Machine-learning estimates, not calculations

Calculations on Sc on Hf's site next to interstitial Mn in HfO2 (Pca21) with ML-estimated HSE06 hybrid DFT yield a pair binding energy ((Sc<sub>Hf</sub>–Mn<sub>i</sub>)′′′′ from Sc<sub>Hf</sub>′ + Mn<sub>i</sub>′′′, positive means attraction) of -0.12 eV. Calculations on the (Al<sub>Si</sub> + Ga<sub>Si</sub>) complex in c-silicon with estimated HSE06 hybrid DFT yield a pair binding energy (E<sub>F</sub> at the CBM, positive means attraction) of -0.67 eV.